crystal; symmetry; case; theory; energy of formation [eV]
La₂NiTiS₅; Cmc2₁; neutral lanthanum vacancy (V_{La}), in the lanthanum-rich limit; ML-r²SCAN; 6.24
Sn₉P₃Au₂₀; Pnnm; neutral gold vacancy (V_{Au}), in the gold-rich limit; ML-r²SCAN; 0.28
NiTeO4; P21/c; neutral Ni vacancy, Ni-rich; ML-r²SCAN; 5.27
Sc₆Ir₂Bi; Immm; neutral scandium vacancy (V_{Sc}), in the scandium-rich limit; ML-r²SCAN; 1.60
LaInO₃; P6₃cm; neutral lanthanum vacancy (V_{La}), in the lanthanum-rich limit; ML-r²SCAN; 14.14
TaAlZnCu4Pt; Cmcm; neutral Cu vacancy, Cu-rich; ML-r²SCAN; 0.72
ScGeSeS₂; C2/c; neutral sulfur vacancy (V_{S}), in the sulfur-rich limit; ML-r²SCAN+rVV10; 2.08
Y₂O₃; P3̄m1; neutral yttrium vacancy (V_{Y}), in the yttrium-rich limit; ML-r²SCAN; 13.09
NaCa₃RuO₆; R3̄c; neutral sodium vacancy (V_{Na}), in the sodium-rich limit; ML-r²SCAN; 3.56
BaErCuSe₃; Cmcm; neutral selenium vacancy (V_{Se}), in the selenium-rich limit; ML-r²SCAN+rVV10; 3.95
Zr₃SiO₈; I4̄2m; neutral zirconium vacancy (V_{Zr}), in the zirconium-rich limit; ML-r²SCAN; 15.99
W₂GaB₂; Pmmn; neutral gallium vacancy (V_{Ga}), in the gallium-rich limit; ML-r²SCAN; -0.24
Ag₂HgSnTeSe₃; Cm; neutral selenium vacancy (V_{Se}), in the selenium-rich limit; ML-r²SCAN+rVV10; 1.37
Sc₄CuAu₃; R3̄m; neutral gold vacancy (V_{Au}), in the gold-rich limit; ML-r²SCAN; 2.07
AgH₂C₅O₄; P1̄; neutral oxygen vacancy (V_{O}), in the oxygen-rich limit; ML-r²SCAN; 2.65
TaGe2; Cmcm; neutral Ge vacancy, Ge-rich; ML-r²SCAN; 1.01